Properties predicted by machine learning for known or invented materials.

RhO₂/ZnO(0001) Schottky junction | ML-r²SCAN with HSE06 band edges (remark: this method failed a lab check) | Schottky barrier to the conduction band: 1.4 eV
WB2 on AlGaN2(0001) | ML-r²SCAN with HSE06 band edges (remark: this method failed a lab check) | Schottky barrier to the conduction band: 2.3 eV
HfPt3 on 3C-SiC(001) | ML-r²SCAN with HSE06 band edges (remark: this method failed a lab check) | Schottky barrier to the conduction band: 0.7 eV
Zr₂Co/Ga₂AsSb(001) Schottky junction | ML-r²SCAN with HSE06 band edges (remark: this method failed a lab check) | Schottky barrier to the conduction band: 0.0 eV
CuAl2 on Ga2AsP(001) | ML-r²SCAN with HSE06 band edges (remark: this method failed a lab check) | Schottky barrier to the conduction band: 1.0 eV
MoAl₅/β-Ga₂O₃(100) Schottky junction | ML-r²SCAN with HSE06 band edges (remark: this method failed a lab check) | Schottky barrier to the conduction band: 0.0 eV
Ni₂In/N-terminated diamond(110) Schottky junction | ML-r²SCAN with HSE06 band edges (remark: this method failed a lab check) | Schottky barrier to the conduction band: 2.5 eV
ErSb on 6H-SiC(000-1) | ML-r²SCAN with HSE06 band edges (remark: this method failed a lab check; 4f levels left out) | Schottky barrier to the conduction band: 2.1 eV
Rh/SiGe(110) Schottky junction | ML-r²SCAN with HSE06 band edges (remark: this method failed a lab check) | Schottky barrier to the conduction band: 0.8 eV
TiZn₃/AlP(110) Schottky junction | ML-r²SCAN with HSE06 band edges (remark: this method failed a lab check) | Schottky barrier to the conduction band: 0.6 eV
Sc₃CoC₄/BAs(110) Schottky junction | ML-r²SCAN with HSE06 band edges (remark: this method failed a lab check) | Schottky barrier to the conduction band: 1.4 eV
NbB on InP(001) | ML-r²SCAN with HSE06 band edges (remark: this method failed a lab check) | Schottky barrier to the conduction band: 0.4 eV
In/4H-SiC(0001̄) Schottky junction | ML-r²SCAN with HSE06 band edges (remark: this method failed a lab check) | Schottky barrier to the conduction band: 2.6 eV
TiB₂/Si(100) Schottky junction, with interfacial Se | ML-r²SCAN with HSE06 band edges (remark: this method failed a lab check) | Schottky barrier to the conduction band: 0.3 eV
Hf2Si on InGaP2(001) | ML-r²SCAN with HSE06 band edges (remark: this method failed a lab check) | Schottky barrier to the conduction band: 0.7 eV
NbPt₂/InGaAs₂(001) Schottky junction | ML-r²SCAN with HSE06 band edges (remark: this method failed a lab check) | Schottky barrier to the conduction band: 0.0 eV
NiAl/Ge(111) Schottky junction | ML-r²SCAN with HSE06 band edges (remark: this method failed a lab check) | Schottky barrier to the conduction band: 0.6 eV
HfN/diamond(100) Schottky junction | ML-r²SCAN with HSE06 band edges (remark: this method failed a lab check) | Schottky barrier to the conduction band: 4.6 eV
Sc₅Si₃/Si(100) Schottky junction, with interfacial Sn | ML-r²SCAN with HSE06 band edges (remark: this method failed a lab check) | Schottky barrier to the conduction band: 0.2 eV
YIr/O-terminated diamond(110) Schottky junction | ML-r²SCAN with HSE06 band edges (remark: this method failed a lab check) | Schottky barrier to the conduction band: 3.9 eV
TaGe₂/6H-SiC(0001̄) Schottky junction | ML-r²SCAN with HSE06 band edges (remark: this method failed a lab check) | Schottky barrier to the conduction band: 1.6 eV
VSi₂/GaN(101̄0) Schottky junction | ML-r²SCAN with HSE06 band edges (remark: this method failed a lab check) | Schottky barrier to the conduction band: 0.7 eV
Nb₃Sn/Ga₂AsP(110) Schottky junction | ML-r²SCAN with HSE06 band edges (remark: this method failed a lab check) | Schottky barrier to the conduction band: 1.0 eV
ScIn₃/diamond(110) Schottky junction | ML-r²SCAN with HSE06 band edges (remark: this method failed a lab check) | Schottky barrier to the conduction band: 4.2 eV
LaZn on Ga2AsSb(001) | ML-r²SCAN with HSE06 band edges (remark: this method failed a lab check) | Schottky barrier to the conduction band: -0.2 eV
Mo₂B/ZnS(001) Schottky junction | ML-r²SCAN with HSE06 band edges (remark: this method failed a lab check) | Schottky barrier to the conduction band: 1.2 eV
VCoSi/BP(001) Schottky junction | ML-r²SCAN with HSE06 band edges (remark: this method failed a lab check) | Schottky barrier to the conduction band: 1.2 eV
MoAl₅/GaN(101̄0) Schottky junction | ML-r²SCAN with HSE06 band edges (remark: this method failed a lab check) | Schottky barrier to the conduction band: 0.7 eV
TiC on ZnTe(001) | ML-r²SCAN with HSE06 band edges (remark: this method failed a lab check) | Schottky barrier to the conduction band: 0.8 eV
ScAu/Ge(100) Schottky junction | ML-r²SCAN with HSE06 band edges (remark: this method failed a lab check) | Schottky barrier to the conduction band: 0.2 eV
Ta5B6 on 4H-SiC(0001) | ML-r²SCAN with HSE06 band edges (remark: this method failed a lab check) | Schottky barrier to the conduction band: 1.1 eV
Zr₃Au/Si(111) Schottky junction, with interfacial Pd | ML-r²SCAN with HSE06 band edges (remark: this method failed a lab check) | Schottky barrier to the conduction band: 0.3 eV